Machine-learning estimates, not calculations

InGaZnO4 (P2/m), B on Zn's site next to Sn on Ga's site, an ordered alloy by ML-predicted HSE06 hybrid DFT → binding energy (positive if they attract) (B_Zn(+1) + Sn_Ga(+1) → B_Zn–Sn_Ga(+2)) -0.2 eV
wurtzite aluminium nitride, Mn_Al–Mn_Al complex by ML-predicted HSE06 hybrid DFT → binding energy (positive if they attract) (Mn_Al(-1) + Mn_Al(0) → Mn_Al–Mn_Al(-1)) 0.44 eV
zinc-blende cadmium(II) telluride, migration of the N interstitial, q=+1 by estimated r2SCAN meta-GGA → migration barrier 0.82 eV
rutile tin(IV) oxide (P42/mnm, no. 136), P_Sn–Al_Sn complex by ML-estimated HSE06 hybrid DFT → binding energy (positive if they attract) (Al_Sn(0) + P_Sn(+1) → Al_Sn–P_Sn(+1)) 0.51 eV
2H-tungsten(IV) selenide (P63/mmc, no. 194), N_Se–Cd_W complex by ML-HSE06 hybrid DFT (remark: shallow levels aren't counted) → transition level above valence band (0/-1) 0.34 eV
monoclinic gallium sesquioxide, K_i–Mg_Ga complex by surrogate HSE06 hybrid DFT (remark: shallow levels aren't counted) → transition level below conduction band (+1/0) 3.72 eV
anatase TiO2 (I41/amd), Cl on O's site next to interstitial Ni by ML-estimated HSE06 hybrid DFT (remark: shallow levels aren't counted) → transition level above valence band (+2/+1) 3.11 eV
α-gallium mononitride, W_Ga–C_N complex by ML-predicted HSE06 hybrid DFT (remark: shallow levels aren't counted) → transition level above valence band (+1/0) 2.55 eV
HfO2 (hafnium(IV) oxide) (Pca21, no. 29), Lu_Hf–Cd_Hf complex by estimated HSE06 hybrid DFT (remark: shallow levels aren't counted) → transition level above valence band (0/-1) 0.88 eV
c-diindium trioxide, V_In–P_In complex by surrogate HSE06 hybrid DFT → binding energy (positive if they attract) (between neutral defects) 3.11 eV
GaAs (F-43m), Hf migration by the interstitial mechanism, zinc-blende, charge +1 by surrogate r2SCAN meta-GGA → migration barrier 1.99 eV
4H-carborundum (P63mc, no. 186), B_Si–Ag_C complex by ML-estimated HSE06 hybrid DFT → binding energy (positive if they attract) (Ag_C(+2) + B_Si(-1) → Ag_C–B_Si(+1)) 2.84 eV
HfZrO4 (hafnium zirconate) (Pc, no. 7), Co_i–Cd_Hf complex, atomically ordered alloy by ML-HSE06 hybrid DFT → binding energy (positive if they attract) (between neutral defects) 6.12 eV
zinc-blende GaSb (F-43m), Hf on Ga's site next to P on Sb's site by surrogate HSE06 hybrid DFT → binding energy (positive if they attract) (Fermi level at the valence band's top) 0.12 eV
MgO (Fm-3m), Ge on Mg's site next to interstitial vanadium (V, which isn't a vacancy) by ML-HSE06 hybrid DFT → binding energy (positive if they attract) (Ge_Mg(0) + vanadium_i(+2) → Ge_Mg–vanadium_i(+2)) 0.96 eV
2H-MoS2 (P63/mmc), Ba on Mo's site next to N on S's site by ML-estimated HSE06 hybrid DFT → binding energy (positive if they attract) (Fermi level at mid-gap) 0.59 eV